| compound | symmetry | case | theory | result |
|---|---|---|---|---|
| (010)-oriented Ni2TcFe2O7 surface | C2/c, #15 | from the bulk band edges | ML-HSE06 | ionisation energy 6.04 eV |
| (211)-oriented Ir7Mn surface | Fm-3m, #225 | - | ML-r2SCAN | surface energy γ 2.90 J m⁻² |